Output of a DFT surrogate for known or invented materials:

## CaAl4O7(100) on As2Te3(100)
ML-r2SCAN+rVV10 with HSE06 band edges results
valence-band offset (CaAl4O7 minus As2Te3): -2.26 eV

## Zr(10-10)/hexagonal MoTe2(0001) interface
ML-r2SCAN+rVV10 with HSE06 band edges results
remark: this method failed a lab check
electron injection barrier: 0.43 eV

## monoclinic Y2Sr2O5 [No. 12]
ML-r²SCAN results
hole mass: 2.10 m_0

## Pd(001)/ZrC(110) (rock salt type) stack
ML-r2SCAN+rVV10 results
remark: this method failed a lab check
separation work: 4.43 J m-2

## amorphous C59Si30Ge11 oxide
ML-r2SCAN+rVV10 results
remark: a learned potential made the glass
ρ: 2.68 g/cm^3

## Bi2Te3 monolayer contacted by Nb(110)
ML-r2SCAN+rVV10 with HSE06 band edges results
remark: this method failed a lab check
electron injection barrier: -0.62 eV

## monoclinic TaTi2C2 [No. 15]
ML-GGA-PBEsol results
shear modulus G: 135 GPa

## glassy hafnium-carbon-hydrogen (33 at.% Hf, 39 at.% C and 28 at.% H, 2.379 g/cm3)
ML-r2SCAN+rVV10 results
remark: a learned potential made the glass
formation energy E_f: -0.47 eV per atom

## orthorhombic CuSc6LiS2(112) surface [No. 44]
ML-r²SCAN results
WF: 3.23 eV

## LiCl(100) on Sr3Ti2O7(001), lattice match 2
ML-r2SCAN+rVV10 results
remark: this method failed a lab check
ideal work of separation (W_sep): 0.70 J m-2

## La6In2C [Fm-3m]
ML-r²SCAN results
bulk modulus B: 41.9 GPa

## AlB2-type YSi2(10-10)/Sr2SnS4(100) interface
ML-r2SCAN+rVV10 with HSE06 band edges results
remark: this method failed a lab check
electron injection barrier: 1.29 eV

## MgMnAl2O6 [R3]
ML-r²SCAN results
static dielectric constant: 11.7

## Cu4O7 [P-1]
ML-r2SCANh results
static dielectric constant: 14.4

## LuBiSe3 [Pnma]
ML-r2SCAN, quasi-harmonic to first order results
average linear CTE at 300 K (r2SCAN): 11.7 ppm/K

## arsenene monolayer contacted by Zn(0001)
ML-r2SCAN+rVV10 with HSE06 band edges results
remark: this method failed a lab check
electron injection barrier: 0.64 eV